Learned estimates of DFT results for materials that may not exist

At the ML-r2SCAN+rVV10 with HSE06 band edges level, trigonal MgCl2(0001) contacted by rock-salt ThSe(100) (remark: this method failed a lab check) shows an electron barrier of 0.4 eV. According to ML-r2SCAN+rVV10 with HSE06 band edges, hexagonal K3Sb(0001) contacted by bcc Cr(100), coincidence cell 2 (remark: this method failed a lab check) has an electron barrier of -0.2 eV. According to ML-r2SCAN+rVV10 with HSE06 band edges, orthorhombic Sr2Ta2O7(010) contacted by cubic Ca(110) (remark: this method failed a lab check) has an electron barrier of -0.1 eV. At the ML-r2SCAN+rVV10 with HSE06 band edges level, defect chalcopyrite ZnIn2Te4(100) contacted by cubic LaSb(100) (remark: this method failed a lab check) shows an electron barrier of 0.5 eV.